None of the values below was calculated or measured; each is a machine-learned estimate of what the named method would yield. Some random noise has been added.

Within surrogate r2SCAN, the interface segregation energy (referenced to the dopant inside the semiconductor, negative if the best interface site attracts it) for interstitial Ni at the interface between Al2Si2O7 and germanium (100) (remark: an idealized interface; a learned potential made the glass) comes to -0.5 eV.
Density functional theory with surrogate r2SCAN puts the dopant segregation energy (positive if the dopant prefers the semiconductor interior to every interface site) for an interface between Lu0.8Nb0.2O1.7 and germanium (100) containing an interstitial O atom (remark: an idealized interface; a learned potential made the glass) at -1.1 eV.
In surrogate r2SCAN, the segregation energy per dopant atom associated with interstitial O sitting between the strontium film and the silicon (111) surface (remark: an idealized interface) is about -1.5 eV.
The value we adopt for the surrogate r2SCAN interfacial segregation energy (energy at the preferred interface site, taking the semiconductor interior as zero) of the lanthanum (fcc)/silicon (100) heterointerface hosting substitutional Se on the Si site (remark: an idealized interface) is about -2.8 eV.
According to surrogate r2SCAN, the dopant segregation energy for Ti2In5 on silicon (100) with interstitial F at the interface (remark: an idealized interface) equals -2.61 eV.
Estimated interface segregation energy (lowest-energy interface site minus semiconductor bulk site) for In on the Si sublattice at the junction of vanadium digermanide and silicon (111) (remark: an idealized interface) (surrogate r2SCAN): about -1.2 eV.
With exchange and correlation described by surrogate r2SCAN, the dopant segregation energy (positive if the dopant prefers the semiconductor interior to every interface site) for an interface between Sc3Si5 (AlB2 type with ordered vacancies) and germanium (100) containing a single Zr interstitial (remark: an idealized interface) is about -2.01 eV.
The bulk-to-interface segregation energy for the Sc0.9Si0.1O1.55/germanium (100) interface with one F atom in an interstitial position (remark: an idealized interface; a learned potential made the glass), according to surrogate r2SCAN, is -1.51 eV.
The value we adopt for the surrogate r2SCAN segregation energy (minimum dopant energy over interface sites minus its energy within the semiconductor) of Na at an interstitial site at the buried interface of Al2Si2O7-covered germanium (100) (remark: an idealized interface; a learned potential made the glass) is about -4.7 eV.
As for an interface between hafnium digermanide and silicon (100) containing Mn at an interstitial site (remark: an idealized interface), the interface segregation energy (lowest-energy interface site minus semiconductor bulk site) with surrogate r2SCAN comes out at about -1.8 eV.
Method: surrogate r2SCAN; property: segregation energy per atom (most stable interface position minus a position inside the semiconductor); structure: the Pd_i defect at an interface site in the SiO1.22N0.52/silicon (100) stack (remark: an idealized interface; a learned potential made the glass); value: about -0.31 eV.
The segregation energy per atom (most stable interface position minus a position inside the semiconductor) that surrogate r2SCAN assigns to a single O interstitial where erbium arsenide meets silicon (100) (remark: an idealized interface) is -1.57 eV.
What does surrogate r2SCAN give for the minimum segregation energy (interface minus semiconductor interior, at the most favourable site) of the TiPt8/germanium (100) heterointerface hosting Ni at an interstitial site (remark: an idealized interface)? -2.03 eV.
The predicted solute segregation energy (energy with the dopant at its preferred interface site less that with it in the semiconductor) for Fe at an interstitial site at the plane of contact between Hf2Ni (relaxed from COD 1524523) and silicon (100) (remark: an idealized interface), using surrogate r2SCAN, is -2.20 eV.
Density functional theory with surrogate r2SCAN puts the dopant segregation energy for the Mo_i defect at the interface of SiGe (100) with an overlayer of lutetium monosilicide (CrB type) (remark: an idealized interface) at about -1.47 eV.
For the ZrNi2Ga/germanium (110) heterointerface hosting an interstitial Ti atom (remark: an idealized interface), surrogate r2SCAN gives the best-site segregation energy as about -3.1 eV.
